# Predictions of a model fitted to DFT for possibly hypothetical materials

Ge3Sb2Se6 (P-3) by ML-HSE06 -> estimated band gap with SOC 0.6 eV
Y4Sn3O8S4 (C2) by ML-r²SCAN + SOC -> k-linear spin-splitting coefficient of the valence band 0.082 eV Å
Y2Ni4SnGe3 (P-4m2) by ML-r2SCAN -> DOS(E_F) 0.54 per eV per atom
Li2MgAs2 (P31m) by ML-r²SCAN+rVV10 -> interband part of Im ε(ω) at a photon energy of 1.5 eV 3.7
La5Al4C2N7 (Pmmn) by ML-r²SCAN shifted to the HSE06 gap -> refractive index at a wavelength of 589 nm 3.1
Fm-3m KBr(110) on Pnma SrSnO3(010) by ML-r²SCAN+rVV10 with HSE06 band edges -> ΔE_c (KBr relative to SrSnO3) 2.0 eV
CaTm2S4 (Pnma) by ML-r2SCAN -> specific heat capacity at constant volume c_V (T = 298 K) 0.32 J/(g K)
AgHgGaTe3 (P-4), temp. 300 K by ML-r²SCAN+rVV10 -> lattice thermal conductivity along [001] 0.6 W/m-K